Estimates from a network trained on simulations for real and hypothetical materials (not first-principles results)

According to ML-r2SCAN+rVV10, a-S$_{34}$Te$_{37}$Zr$_{29}$ (remark: a learned potential made the glass) has a tensile modulus of 33.3 GPa.

At the ML-r²SCAN level, CsSc3Nb2W2O16 (space group P2/c) shows a compression modulus of 87 GPa.

According to an ML model of the study of adsorption in HSE06+D4 (starting from r2SCAN's structures), the (001) facet of Sc$_2$NiSi$_3$ (space group P2$_1$/m, No. 11) has a ΔE$_{ads}$(CO) at the HSE06-D4 level of -1.31 eV.

At the ML-r²SCAN level, a VZn$_3$/3C-SiC(100) Schottky junction shows an areal energy density of the interface of 1.98 J m⁻².